compound	space group	case	functional	remark	defect formation energy with EF halfway between the VBM and CBM [eV]
CdBi2Se4	Fd-3m	interstitial Se, in the growth that favours it most	ML-r²SCAN with HSE06 band edges	further charges may be stable	1.1
CaMg(CO₃)₂ (calcium magnesium carbonate)	R3̄, No. 148	F_O center, growth conditions most conducive to defect formation	ML-r²SCAN with HSE06 band edges	further charges may be stable	2.5
TaAg₃S₄	P4̄3m, No. 215	W_Ta center, growth conditions most conducive to defect formation	ML-r²SCAN+rVV10 with HSE06 band edges	further charges may be stable	1.9
SrHg2S3	P-3m1	interstitial Hg, in the growth that favours it most	ML-r²SCAN with HSE06 band edges	further charges may be stable	0.6